Machine-learning estimates, not calculations

wurtzite GaN (space group P63mc), yttrium atom occupying a gallium site next to a Cr_i interstitial | ML-HSE06 | binding energy with the Fermi level at mid-gap 0.31 eV
crystalline InGaZnO4, with Ga and Zn ordered in rows, N-on-O substitution as a nearest neighbour of the Zn-on-Ga substitution | ML-estimated HSE06 | binding energy of the pair in charge state -1 -0.02 eV